Calculated results with some random noise added

1. monoclinic HfO2, lithium atom at an interstitial site beside carbon replacing an oxygen atom: approximate HSE06 binding energy (positive if they attract) (C_O(0) + Li_i(+1) → C_O–Li_i(+1)) 0.85 eV
2. β-Si3N4 (P63/m), C on the N sublattice paired with Ti at a site normally held by Si at nearest-neighbour distance: approximate HSE06 charge-conserving binding energy for C_N(0) + Ti_Si(0) → C_N–Ti_Si(0) -1.04 eV
3. α-quartz SiO2 (P3221), Mg on Si's site next to interstitial Cu: approximate HSE06 (remark: Mg_Si–Cu_i(0) can rearrange into a lower defect; Mg_Si–Cu_i can rearrange into a lower defect; the host may rearrange around Mg_Si(0)) binding energy for all-neutral constituents 8.25 eV
4. InGaZnO4 (P2/m), substitutional Hf on the In site immediately neighbouring the V_In defect, an ordered alloy: approximate HSE06 (remark: the host may rearrange around Hf_In–v_In(+1); Hf_In–v_In can rearrange into a lower defect; the host may rearrange around v_In(0)) defect-pair binding energy for Hf_In(+1) + v_In(0) → Hf_In–v_In(+1) 0.82 eV